Surrogate-model predictions

{"formula": "P4/nmm TaMoN(001) on Pm-3m TiTc(111)", "xc": "ML-r2SCAN+rVV10", "interface separation energy [J m⁻²]": 3.09}